Estimates, from a fitted model

For each compound: ML-estimated bandgap [eV]; ML-estimated tensile modulus [GPa]; ML-estimated formation enthalpy [eV/at.]; ML-estimated compression modulus [GPa]
La6Rb2MoCu6O19 is 1.7 147 -2.43 111
MnGaBS4 is 3.3 72 -0.83 57
Sn₀.₉₅In₀.₀₂₈Al₀.₀₁₂Ga₀.₀₄Te is 0.33 51 -0.30 35.8
YSCl is 3.8 47.9 -2.52 31.3
Ag1 As1 Cd1 Se3 is 1.6 36.6 -0.29 35.0
N5 Sb3 is 1.7 105 0.45 59
SrLu2Os3S10 is 0.59 98 -1.15 83
B3 Cs1 is 2.2 112 -0.03 59
ZnHf2(PSe5)2 (space group P21/c) is 1.6 40.7 -0.74 29.6
Bi2 Hg3 I8 Se2 is 2.0 21.6 -0.38 17.5
V0.2P0.8Ag2I3O11 is 2.7 38.6 -0.72 36.2
Mo1 O7 Y3 is 1.7 178 -3.36 134
Al3 Na1 S5 (space group Pbam, orthorhombic) is 4.0 46.3 -1.39 30.9
Ag1 Ga1 Sb1 Se4 is 1.6 39.0 -0.40 29.3
Cu8 S6 Sn1 is 1.2 67 -0.31 72
In₀.₁Ga₀.₉Sb is 0.63 76 -0.20 55